Surrogate-model predictions

Crystal & Functional & Remark & Work of separation [J/m²] \\
\hline
FeRh(110)/In$_4$Se$_3$(010) stack & ML-estimated r2SCAN+rVV10 & this method failed a lab check: work of separation & 1.09 \\
CuGaS$_2$(101)/LaCuO$_2$(01$\bar{1}$2) stack & ML-estimated r2SCAN+rVV10 & - & 1.07 \\
HfH$_2$(101)/Rb$_2$O(110) stack & ML-estimated r2SCAN+rVV10 & this method failed a lab check: work of separation & 1.08 \\
Pnma ThS2(011) on R-3m Ba3Nb2O8(01-12) & ML-estimated r2SCAN+rVV10 & - & 1.04 \\